- Cu with F in solid solution (850 K): ML-r2SCAN grain boundary segregation free energy -0.90 eV